According to ML-r2SCAN, the Ge–Te antisite pair in trigonal BaGeO6Te [P312] (charge: 0) has a swap energy ΔE_swap for two nearby atoms of 1.38 eV. At the ML-HSE06 + spin-orbit coupling level, Si0.96875Sn0.03125/Si0.625Ge0.375 on Ge(110) (remark: this method failed a lab check) shows a conduction band step from Si0.96875Sn0.03125 to Si0.625Ge0.375 of 0.19 eV. At the ML-r2SCAN+rVV10 level, monoclinic Sr10Gd3AgSb10 (strontium gadolinium silver antimonide) [P21/m] shows a hole mass of 0.46 m₀. According to ML-r2SCAN+rVV10, orthorhombic Sm2MgS4 (samarium magnesium sulfide) [Aea2] has a bulk modulus B_0 of 77 GPa. At the ML-r2SCAN with HSE06 band edges level, O replacing N (O_N) in rhombohedral ScWN3 (scandium tungsten nitride) [R3c] (remark: further charges may be stable) shows a (+/0) charge transition level above the VBM of 2.45 eV. According to ML-r2SCAN, crystalline HfNb on amorphous ZrO2 (remark: a learned potential made the glass) has a work of adhesion W_ad for rigid separation of 4.11 J m-2. According to ML-r2SCAN, TiTaZn4 [F-43m] has a formation energy per atom of -0.18 eV/atom. According to ML-r2SCAN and PBEsol, tetragonal TlAlTe2 (thallium aluminum telluride) [I-42d] has an electronic dielectric constant of 9.9. According to ML-r2SCAN+rVV10, cubic Rb4LiAg3F12 (rubidium lithium silver fluoride) [Im-3m] has a formation energy per atom of -2.28 eV/atom. At the ML-r2SCAN level, the (110) facet of tetragonal Ce3S (cerium sulfide) [P42/n] shows a r²SCAN ΔE_ads(F) of -2.95 eV. According to ML-r2SCAN with HSE06 band edges, Sb replacing Ge (Sb_Ge) in Al2BaGe2O8 feldspar (remark: further charges may be stable) has a (0/-) charge transition level above the VBM of 4.09 eV. According to ML-r2SCAN with HSE06's shift, amorphous Nb89Ge11 (remark: a learned potential made the glass; this method failed a lab check) has an estimated Tauc-plot optical bandgap of 2.81 eV.